Compound & Symmetry & System & Functional & Remark & Result \\
\hline
two-layer BiCl$_{3}$ & - & - & ML-r²SCAN+rVV10 & this method failed a lab check & work of separation W$_{sep}$ 0.19 J/m² \\
Ge$_{11}$Au$_{18}$As$_{3}$ & P1, #1 & paired As-on-Au and Au-on-As antisites, charge: 0 & ML-r2SCAN meta-GGA & - & swap energy ΔE$_{swap}$ for two nearby atoms 0.5 eV \\
L12 Ni$_{3}$Si(100) deposited on fluorite CaF$_{2}$(111) & - & - & ML-r²SCAN+rVV10 with HSE06 band edges & this method failed a lab check & Schottky barrier to the conduction band 3.5 eV \\
LaTiGa$_{2}$ & P4/mmm, #123 & - & ML-r2SCAN meta-GGA & - & free-carrier plasma frequency 3.4 eV \\
a-(HfO$_{2}$)$_{0.503}$(K$_{2}$O)$_{0.17}$(TiO$_{2}$)$_{0.327}$ & - & - & ML-r²SCAN+rVV10 & a learned potential made the glass & mass density 6.0 g/cm3 \\
Os$_{2}$Si$_{2}$TeSe & P2$_{1}$, #4 & - & ML-r²SCAN and r²SCAN+rVV10 & - & ε(0) 23 \\
orthorhombic SiS$_{2}$(010)/TiO$_{2}$(100) [P4$_{2}$/mnm] heterojunction & - & - & ML-r²SCAN+rVV10 with HSE06 band edges & - & valence-band offset (SiS$_{2}$ minus TiO$_{2}$) 1.4 eV \\
Fd-3m MgIn2S4(100) on P-4m2 CdZnTe2(100) [zincblende (110)] & - & - & ML-r²SCAN+rVV10 with HSE06 band edges & - & valence-band offset (MgIn$_{2}$S$_{4}$ minus CdZnTe$_{2}$) -1.9 eV \\
La$_{3}$Sc$_{2}$AlO$_{9}$ & P$\bar{1}$, #2 & V$_\text{O}$ & ML-DD-RSH-CAM & further charges may be stable & trap level E$_{t}$ − E$_{v}$ (0/1−) 6.1 eV \\
Ca3Cu4Zn4 & I-43m & (310) surface & ML-r2SCAN meta-GGA & - & work function φ 3.3 eV \\
pyrochlore Lu$_{2}$Sn$_{2}$O$_{7}$ & - & O vacancy migration, ion charge: -2, path: the easiest & ML-r²SCAN on a learned potential's paths & - & migration energy 0.8 eV \\
GaP–Al$_{0.8}$Sc$_{0.2}$O$_{1.5}$ interface & - & - & ML-r²SCAN with hybrid band edges & a learned potential made the glass; this method failed a lab check & ΔE$_{c}$ (Al$_{0.8}$Sc$_{0.2}$O$_{1.5}$ relative to GaP) 1.9 eV \\
BaPdAs & P213 & neutral Pd vacancy, Pd-rich & ML-r2SCAN meta-GGA & - & E$_{f}$ 1.3 eV \\
La$_{4}$GeSiSe$_{2}$ (101) & Imma, #74 & - & ML-r²SCAN+rVV10 & - & surface energy σ 0.9 J/m² \\
K4Li3NbAs4 & I-42m & - & ML-optB86b-vdW & - & predicted bandgap 1.2 eV \\
cubic BaNbO$_{3}$(100) deposited on hexagonal AlN(10$\bar{1}$0) & - & - & ML-r²SCAN+rVV10 with HSE06 band edges & this method failed a lab check & Schottky barrier to the conduction band 2.5 eV \\